Values estimated by a neural network for possibly hypothetical materials (not calculations):

a-ZrO2 with a Pt3Nb overlayer
functional: ML-r2SCAN
remark: a learned potential made the glass
unrelaxed work of separation: 2.22 J/m²

AlAs0.0625Sb0.9375/Al0.5Ga0.5As0.3125Sb0.6875, strained to In0.75Al0.25As (110)
functional: ML-HSE06 + spin-orbit coupling
remark: this method failed a lab check
hole barrier from the first layer into the second: 0.02 eV

Ce7Cu2O16 in Fddd, V_Ce migration, ion charge: 2, path: the easiest
functional: ML-HSE06 on a learned potential's paths
migration barrier: 2.56 eV

CaGaGe(0001) in P3m1
functional: ML-r2SCAN
work function: 2.81 eV

CuSe2Cl bilayer
functional: ML-r2SCAN+rVV10
remark: this method failed a lab check
work of separation: 0.284 J/m²

In0.8125Al0.1875As0.625Sb0.375/In0.625Al0.375P, strained to GaSb (001)
functional: ML-HSE06 + spin-orbit coupling
remark: this method failed a lab check
hole barrier from the first layer into the second: 0.56 eV

Dy2MgS4 in Cmc21, S-site F
functional: ML-DD-RSH-CAM
remark: further charges may be stable; 4f levels left out
transition level above valence band (+1/0): 2.57 eV

FrRbS in P-62m, Rb-site Sr
functional: ML-HSE06
remark: further charges may be stable
transition level above valence band (+1/0): 2.67 eV